Surrogate-model predictions

According to estimated HSE06, the Mn_Ga-Mn_i complex in hexagonal GaN (remark: shallow levels aren't counted) has a +1/0 transition level relative to the CBM (downward) of 0.92 eV.